Cu4Y2O7 (space group P21/c), (010) surface, from the bulk band edges
functional: ML-HSE06 hybrid DFT
IP: 6.22 eV

interface between CuPd(110) and rutile-type GeO2(100)
functional: ML-r2SCAN+rVV10 with HSE06 band edges
electron injection barrier: -0.14 eV

BiTi14BN12 (space group P4/nmm)
functional: ML-r2SCAN meta-GGA
free-carrier plasma frequency: 3.83 eV

Cu2Sr2S3 (space group C2/m)
functional: ML-r2SCAN meta-GGA
estimated E_gap: 1.09 eV